Estimates, from a fitted model

Table. ML-estimated band gap [electron volts].
K3AlSnSe5 2.25
Nb0.82As0.18S2 0.71
Ag3PbSc3Se2Te6 0.46
Co3Sn0.19In1.81S2 0.46
Hf1.1Ta0.9N3.03O0.12 1.73
Zr0.92Ti0.08S3 1.85
GaCuHg2S4 1.10
NaTlS3 1.98
Cs2TeCl2Br4 2.32
LiAlC14 1.51
Ce0.9La0.1O1.915 3.21
Mn9V6Zn3Bi2O30 2.00
Sn2SeCl6 2.98
Ba3IP3O10 5.81
Cs3B7 1.96
Sr4InAgSe6 2.21
TaBS4 2.03
KCdSb 0.33
Bi4As2Se0.4O10.6 [P-1] 3.04
MgHfTe3 0.80
GeBiS 0.53
LiBa2Cl5 7.82
NaSm(NdO3)2 4.36
H4PbS4 [No. 63] 2.35
NaSc0.99Ga0.01Te2 1.37
Sr3LaRhO6 2.38
AlGaAs1.5Sb0.5 [No. 216] 1.57
Gd2CoCu2O6 1.66
Mn3Bi4Se9 0.43
ZnSe0.9O0.1 2.36
NbCu2As2S8 1.36
Cd2In2Se5 1.75